orthorhombic LaMnSi2 (Cmcm, No. 63) was studied in ML-DFT (PBEsol), where its phonon-limited resistivity at 300 K equals 116 μΩ cm.

Within ML-r2SCAN meta-GGA, the (102) surface of BaNd2ZnO5 (I4/mcm) is found to have a surface energy of 1.11 J/m2.

The (0001) surface of Na3P (P63/mmc) was studied in ML-r2SCAN+rVV10, where its surface energy equals 0.43 J/m2.

the W host with H solute at T = 800 K was studied in ML-r2SCAN meta-GGA, where its free energy of segregation to grain boundaries equals -1.38 eV.

Interstitial Li in SiO2 (P3221) (in the growth that favours it most) was studied in ML-r2SCAN with HSE06 band edges (remark: further charges may be stable), where its formation energy with Fermi level in mid gap equals -0.38 eV.

hexagonal NdNi4Co (P6/mmm, No. 191) was studied in ML-r2SCAN meta-GGA, where its shear modulus equals 69 GPa.

LiTlMnCl4 (P21/m) was studied in ML-r2SCAN+U+rVV10, where its hole mass equals 2.59 m_e.

Within ML-r2SCAN meta-GGA, HfSi2 on ZnO(0001) is found to have an interface energy of -3.14 J/m².

Within ML-r2SCAN+rVV10, monoclinic CdCN3H6I3 (Cc, No. 9) is found to have an estimated band gap of 3.32 eV.

Within ML-r2SCAN+rVV10, cubic copper(I) phosphate (Cu3PO4) (P-43m, No. 215) is found to have a formation energy of -1.22 eV/atom.

Within ML-r2SCAN+rVV10, Os(0001) on Mg2SiO4(100) (olivine structure) (remark: this method failed a lab check) is found to have a work of separation of 1.01 J/m².

Within ML-r2SCAN+D3, Si0.21As0.44Se0.18S0.17 glass (remark: a learned potential made the glass) is found to have a formation energy of -0.16 eV/atom.